Ba24Al20In3Au (space group P4mm); ML-r²SCAN; predicted band gap: 0.00 eV
CuTiNi (space group P4/nmm, no. 129), (001)-oriented surface; an ML model of the study of adsorption in HSE06+D4 (starting from r²SCAN's structures); adsorption energy of H by HSE06+D4: -0.79 eV
La3ScTe6 (space group Pnnm, no. 58); ML-r²SCAN+rVV10; mean electron effective mass: 0.52 electron masses
KNb0.5Sb0.5O3/LaScO3 on PbHf0.75Ti0.25O3(001); an ML model of a dielectric-dependent hybrid + SOC (remark: this method failed a lab check); hole barrier from the first layer into the second: -0.19 eV
Sr5Pd2Sn (space group I4/mcm, no. 140); ML-r²SCAN; shear modulus: 15.2 GPa
Th8AlInAs6 (space group P2/c, no. 13); ML-r²SCAN+rVV10; predicted band gap: 0.00 eV
tungsten monocarbide (space group Pm-3m, no. 221), (100)-oriented surface; an ML model of the study of adsorption in HSE06+D4 (starting from r²SCAN's structures); adsorption energy of H by HSE06+D4: -0.64 eV
amorphous 67.5La2O3–29.1MgO–3.4Ta2O5 (mol%); ML-r²SCAN (remark: a learned potential made the glass); formation energy: -3.26 eV/atom
Sc2VRe3 (space group R-3m, no. 166), (01-12)-oriented surface; ML-r²SCAN; work function: 3.81 eV
a-Ga21Se36Te43; ML-r²SCAN+rVV10 (remark: a learned potential made the glass); density: 5.15 g/cm³
MgGa2SiAs4 (space group I-42m, no. 121), V(Si) center, in the growth that favours it most; ML-r²SCAN with HSE06 band edges (remark: further charges may be stable); formation energy with Fermi level in mid gap: 2.38 eV
RbCs2BO3 (space group Pmmn, no. 59); ML-HSE06; predicted band gap: 4.02 eV